Machine-learning estimates, not calculations

When the Se_O-V_N complex in Si2N2O (Cmc21) is calculated with surrogate HSE06, the pair binding energy at total charge -1 is 1.17 eV. When a complex of a scandium atom occupying an indium site and the indium vacancy in cubic In2O3 is calculated with ML-predicted HSE06, the binding energy (positive if they attract) (Sc_In(0) + v_In(+2) → Sc_In–v_In(+2)) is 0.42 eV. When one P atom in place of a host N atom in the first coordination shell of the Ge-on-Si substitution in beta-Si3N4 is calculated with ML-HSE06, the binding energy (positive if they attract) (Ge_Si(0) + P_N(+1) → Ge_Si–P_N(+1)) is 0.4 eV. When the nearest-neighbour pair of the Ta-on-Zr substitution and an extra Be atom between lattice sites in HfZrO4 (Pc) (an ordered alloy) is calculated with estimated HSE06, the neutral-state association energy is 0.47 eV. We ran surrogate r2SCAN on B on interstitial sites, q = -1 in quartz-type GeO2 and found that its long-range migration barrier is 2.01 eV. We ran ML-HSE06 on the La_Al-Li_Al pair in alpha-Al2O3 (R-3c) (remark: shallow levels aren't counted) and found that its thermodynamic charge transition level (+1/0) from the valence band is 0.96 eV. We ran surrogate HSE06 on F occupying one O site paired with Li substituting for Ce at nearest-neighbour distance in ceria (CeO2) (Fm-3m) and found that its complex binding energy, F_O(+1) + Li_Ce(+1) → F_O–Li_Ce(+2) is 0.41 eV. When a F_O substitution next to interstitial copper in beta-Ga2O3 (C2/m) is calculated with ML-estimated HSE06 (remark: shallow levels aren't counted), the ε(+3/+2) above the valence band maximum is 1.46 eV. When a Cd atom occupying a Cu site next to a H atom at an interstitial site in Cu2O (Pn-3m) is calculated with ML-HSE06, the complex binding energy with E_F at the valence band's top is -0.4 eV. We ran estimated r2SCAN on interstitially diffusing C with charge +4 in ZrSiO4 (zircon-type) and found that its activation energy for migration is 1.84 eV. When Cd on the Zr sublattice in the first coordination shell of Hf on the Zr sublattice in monoclinic ZrO2 is calculated with estimated HSE06, the fixed-charge binding energy for Cd_Zr(0) + Hf_Zr(0) → Cd_Zr–Hf_Zr(0) is 0.06 eV. We ran estimated r2SCAN on Be_i, q = +2 in ZnSe (F-43m) (zinc-blende) and found that its long-range migration barrier is 0.72 eV. When an extra K atom between lattice sites and substitutional Nb on the Si site side by side in alpha-quartz SiO2 (P3221) is calculated with ML-predicted HSE06 (remark: shallow levels aren't counted), the ε(0/-1) above the valence band maximum is 7.33 eV. We ran ML-predicted HSE06 on a nearest-neighbor pair of a Mn_i interstitial and an extra, interstitial Cu atom in silicon (remark: shallow levels aren't counted) and found that its energy of the +2/+1 transition below the conduction band bottom is 0.62 eV. When a nearest-neighbor pair of Li on the Sc site and a Li_Sc substitution in bixbyite Sc2O3 is calculated with surrogate HSE06 (remark: shallow levels aren't counted), the +1/0 ionization level above the VBM is 0.35 eV. When Mg_Zn + V_Zn complex with charge -2 in zinc-blende ZnTe is calculated with ML-predicted r2SCAN, the migration barrier is 1.35 eV. We ran surrogate HSE06 on Ta on the Si site paired with a Si vacancy in the -1 charge state in SiC (P63mc) (4H) and found that its kinetic barrier to long-range diffusion is 4.64 eV. When a complex of substitutional Ni on the B sublattice and O in place of one N atom in bulk hexagonal BN is calculated with ML-predicted HSE06 (remark: shallow levels aren't counted), the ε(0/-1) − E_V is 3.25 eV. We ran ML-estimated HSE06 on a complex of a Lu_Hf substitution and Mo replacing a Hf atom in monoclinic HfO2 (P21/c) (remark: shallow levels aren't counted) and found that its 0/-1 thermodynamic level (from VBM) is 3.48 eV. When C on As's site next to Mg on Ga's site in CuAu-I ordered InGaAs2 (P-4m2) (an ordered alloy) is calculated with surrogate HSE06 (remark: shallow levels aren't counted), the ε(-1/-2) referenced to the valence band edge is 0.18 eV. We ran surrogate r2SCAN on interstitial vanadium diffusion in yttrium aluminum garnet (Y3Al5O12) (Ia-3d) (garnet, charge state +2) and found that its migration barrier is 1.2 eV. We ran ML-HSE06 on S_i(+2) in LaAlO3 (R-3c) (rhombohedral) and found that its migration barrier is 1.81 eV. We ran estimated HSE06 on the first-neighbour pair formed by the In-on-Sn substitution and substitutional Na on the Sn site in litharge-type SnO (remark: shallow levels aren't counted) and found that its transition level below conduction band (-1/-2) is 0.34 eV. When substitutional P on the As sublattice diffusing with a As vacancy with charge -1 in AlAs (F-43m) (zinc-blende) is calculated with estimated r2SCAN, the hopping barrier for long-range diffusion is 2.51 eV. We ran ML-estimated HSE06 on Te on Ge's site next to a vacancy of Ge in germanium (remark: shallow levels aren't counted) and found that its location of ε(-1/-2) above the valence band edge is 0.43 eV. We ran ML-predicted HSE06 on the first-neighbour pair formed by the F interstitial and one S atom in place of a host Ge atom in zinc-blende SiGe (an ordered alloy) (remark: shallow levels aren't counted) and found that its position of the +1/-1 level above the VBM is 1.01 eV. When substitutional Be on the Ca site immediately neighbouring Si occupying one F site in fluorite CaF2 is calculated with ML-HSE06 (remark: shallow levels aren't counted), the 0/-1 charge-state transition energy above the VBM is 5.2 eV. When the Fe_Ga-Re_Ga complex in hexagonal GaN is calculated with ML-estimated HSE06, the binding energy of the pair in charge state 0 is 0.61 eV. We ran ML-HSE06 on Ni on Be's site next to interstitial F in wurtzite BeO (remark: shallow levels aren't counted) and found that its transition level above valence band (+1/0) is 1.51 eV. When Ti on Mg's site next to interstitial Cu in rock-salt MgO is calculated with ML-HSE06, the pair binding energy at total charge +3 is -0.57 eV. We ran ML-estimated HSE06 on the nearest-neighbour pair of a single Se atom replacing S and the Si-on-W substitution in 2H-WS2 (P63/mmc) and found that its Fermi-level-dependent binding energy at mid-gap is -0.04 eV. When the +3 state of Ta interstitial in GaAs (F-43m) (zinc-blende) is calculated with ML-estimated r2SCAN, the activation energy for migration is 1.74 eV.